Estimates for ideal, clean interfaces

ML-r²SCAN+rVV10 predicts that cubic Tl2PtCl6(111) covered by cubic RhSi(111) (remark: this method failed a lab check: work of separation) has an ideal work of separation of 1.24 J/m2.